Throughout this document, values are a machine-learned model's estimates of what the named functional would produce, not calculations or measurements. Some random noise has been added.

The predicted relaxed separation work (lower of the values for leaving the impurity on the film or on the substrate) for the Pd(001)/rock salt-structured MgO(110) stack with titanium impurities at 4.0e14 cm⁻² between the layers (remark: this method failed a lab check: a work of adhesion's change between two substrates), using surrogate r2SCAN+rVV10, is about 2.5 J m⁻².
For the CuZn(110)/Mg-ended cubic perovskite-structured KMgF3(001) boundary decorated with 3.2 atoms/nm² of boron (remark: not checked against measurements), surrogate r²SCAN gives the relaxed work of adhesion as 0.51 J m⁻².
Note on a layer of Pd(001) on a substrate of rhombohedral oxyfluoride-structured YOF(0001) with hydrogen at 12.9 atoms per nm² sandwiched between them (remark: not checked against measurements): separation energy per unit area (after relaxation, impurity kept on the side that minimizes the energy) with surrogate r²SCAN is about 0.3 J m⁻².
Surrogate r²SCAN puts the relaxed separation work (lower of the values for leaving the impurity on the film or on the substrate) for Sn(100) bonded to Ti-ended Mn5Si3-structured Ti5Si3(0001) with 5.6e14 hydrogen atoms per square centimetre in between (remark: not checked against measurements) at 1.2 J m⁻².
In the surrogate r2SCAN+rVV10 description of the Pt(001)-on-rutile-structured RuO2(100) interface carrying hydrogen at an areal density of 6.0 nm^-2 (remark: this method has passed no lab check, and failed one on pairs that react), the relaxed adhesion energy (work per area to split the interface, minimized over which surface keeps the impurity) is 1.73 J m⁻².
The predicted relaxed interfacial work of separation for Tl(0001) on Zr-ended 211 MAX-structured Zr2SnC(0001) with 13.1 aluminum atoms per square nanometre between them (remark: this method has passed no lab check, and failed one on pairs that react), using surrogate r2SCAN+rVV10, is 1.82 J m⁻².
Surrogate r2SCAN+rVV10 relaxed separation work (lower of the values for leaving the impurity on the film or on the substrate) for an overlayer of Cu(111) on rock salt-structured ZrC(001) with phosphorus impurities at 7.5e14 cm⁻² at the buried interface (remark: this method has passed no lab check, and failed one on pairs that react): 1.8 J m⁻².
For VSi-ended A15-structured V3Si(001) covered first with 4.6e14 atoms/cm² of zirconium and then with In(101) (remark: not checked against measurements), the work of separation (relaxed separated slabs minus the joined interface, per unit area, with the impurity on its preferred side) expected from surrogate r²SCAN is 2.03 J m⁻².
In surrogate r2SCAN+rVV10, the work of adhesion (energy per area to part the interface into relaxed surfaces, leaving the impurity where the energy is lower) associated with Ta-ended TaN(10-11) (tungsten carbide type) coated with Ga(010), with 8.2 boron atoms per square nanometre at the boundary (remark: this method has passed no lab check, and failed one on pairs that react) is 3.1 J m⁻².
